Calculated results with some random noise added

With approximate HSE06, we obtain for As on Si's site next to Be on Si's site in 4H-SiC in P63mc (remark: at or just beyond a band edge in HSE06) a (1+/0) charge transition level above the VBM of -0.61 eV. Calculations on the F–vacancy pair moving on the O sublattice in monoclinic hafnium oxide (+3 charge state) with approximate r2SCAN (remark: The guest and the vacancy have formal charges of one sign, so they may repel, and be kept together only by the definition) yield an E$_{mig}$ within the (1 0 0) plane of 1.34 eV. With approximate HSE06, we obtain for Sr on Hf's site next to interstitial H in HfZrO4 in Pc (an ordered alloy) a (1-/3-) charge transition level above the VBM of 3.8 eV.